Estimated by a model fitted to DFT

Crystal & Space group & System & Method & Result \\
\hline
β-Si3N4 & P63/m & single Ag atom replacing Si and a single S atom replacing N on neighbouring sites & surrogate HSE06 & binding energy for Ag_Si(-2) + S_N(+1) → Ag_Si–S_N(-1) 2.32 eV \\
rutile (TiO2) & - & iron substituting for titanium beside iron on the titanium site & ML-HSE06 & neutral-state association energy 0.19 eV \\
α-quartz SiO2 & - & Ba on Si's site next to F on O's site & ML-estimated HSE06 & energy lowering upon pairing, Ba_Si(-2) + F_O(-1) → Ba_Si–F_O(-3) 0.19 eV \\
α-Al2O3 & - & C-on-O substitution immediately neighbouring one Cu atom in place of a host Al atom & ML-predicted HSE06 & binding energy, neutral complex from neutral partners 4.06 eV \\
monoclinic HfO2 & P21/c & nearest-neighbor pair of phosphorus on the hafnium site and calcium in place of one hafnium atom & ML-HSE06 & binding energy (positive if they attract) (Ca_Hf(0) + P_Hf(+1) + h⁺ → Ca_Hf–P_Hf(+2)) 1.17 eV \\
4H-SiC & P63mc & nearest-neighbour pair of a single H interstitial and a single Te atom replacing C & ML-predicted HSE06 & binding energy in the neutral charge state 2.21 eV \\
Hf0.5Zr0.5O2 in hafnia's polar orthorhombic form, with Hf and Zr in alternate (001) planes & - & W occupying one Zr site as a nearest neighbour of a single Zr vacancy & estimated HSE06 & pair binding energy at total charge +1 0.71 eV \\
monoclinic ZrO2 & - & substitutional La on the Zr site directly beside a vacant Zr site & ML-predicted HSE06 & stabilization energy of the pair in La_Zr(-1) + v_Zr(0) → La_Zr–v_Zr(-1) 0.88 eV \\
C & Fd-3m & extra, interstitial Li atom beside interstitial Fe & ML-predicted HSE06 & binding energy (positive if they attract) (Fe_i(0) + Li_i(0) → Fe_i–Li_i(0)) 2.54 eV \\
Si-I & - & Au occupying one Si site adjacent to Ba occupying one Si site & ML-HSE06 & binding energy when E_F lies at mid-gap 2.16 eV \\
rutile GeO2 & - & Sc on the Ge sublattice directly beside Cu occupying one Ge site & ML-HSE06 & pair binding energy for a Fermi level at the conduction band's bottom -1.03 eV \\
cubic GaP & - & vanadium interstitial neighboring substitutional Zn on the Ga site & estimated HSE06 & binding energy (positive if they attract) (Zn_Ga(-1) + vanadium_i(+2) → Zn_Ga–vanadium_i(+1)) 1.01 eV \\
zinc-blende InP & F-43m & Mg on In's site next to W on In's site & ML-predicted HSE06 & binding energy (positive if they attract) (Mg_In(-1) + W_In(+1) → Mg_In–W_In(0)) 0.31 eV \\
wurtzite AlN & - & nearest-neighbor pair of a vacancy on the aluminum site and a Cl_N substitution & ML-predicted HSE06 & binding energy (positive if they attract) (Cl_N(+2) + v_Al(-2) → Cl_N–v_Al(0)) 4.38 eV \\
hafnon, HfSiO4 & - & Na on Hf's site next to Sc on Si's site & surrogate HSE06 & binding energy (attraction positive) for Na_Hf(-2) + Sc_Si(-1) → Na_Hf–Sc_Si(-3) -0.12 eV \\
bixbyite In2O3 & - & hafnium substituting for indium paired with substitutional lutetium on the indium sublattice & estimated HSE06 & binding energy (positive if they attract) (between neutral defects) 0.06 eV \\
cubic BN & - & Br_N-Ga_B complex & ML-HSE06 & energy released by the reaction Br_N(+2) + Ga_B(0) → Br_N–Ga_B(+2) -0.13 eV \\
cubic Y2O3 & Ia-3 & complex of Ge substituting for Y and a Be interstitial & surrogate HSE06 & energy lowering upon pairing, Ge_Y(-3) + Be_i(0) → Ge_Y–Be_i(-3) 1.69 eV \\
SiGe, ordered as zinc blende (the real alloy is random) & - & nearest-neighbor pair of phosphorus at a silicon site and a Mg_Ge substitution & estimated HSE06 & energy lowering upon pairing, Mg_Ge(-2) + P_Si(+1) → Mg_Ge–P_Si(-1) 1.23 eV \\
zinc-blende ZnSe & - & first-neighbour pair formed by interstitial Se and one Co atom in an interstitial position & ML-estimated HSE06 & pair binding energy for a Fermi level at the valence band's top -0.16 eV \\
wurtzite GaN & - & Cl_N-Sr_Ga pair & ML-estimated HSE06 & complex binding energy for total charge +1 1.25 eV \\
germanium & - & Te on the Ge site paired with a Li atom at an interstitial site & ML-estimated HSE06 & E_B (neutral) 0.06 eV \\
2H-WS2 & - & Cl-on-S substitution directly beside Fe at an interstitial site & ML-HSE06 & binding energy (positive if they attract) (Fermi level at the valence band's top) -0.78 eV \\
2H-WSe2 & P63/mmc & vacancy left by a missing W atom immediately neighbouring K at an interstitial site & surrogate HSE06 & fixed-charge binding energy for v_W(-1) + K_i(+1) → v_W–K_i(0) 0.83 eV \\